cesium silver fluoride CsAg3F6 [P1] by ML-r2SCAN shifted to the HSE06 gap → efficiency of an ideal solar cell 0.5 μm thick by direct absorption 25.9 %
La2NiCu4Ga3 [P-4m2] by ML-r²SCAN → absorption of a small sphere in water (700 to 1350 nm) 4.88 μm²/μm³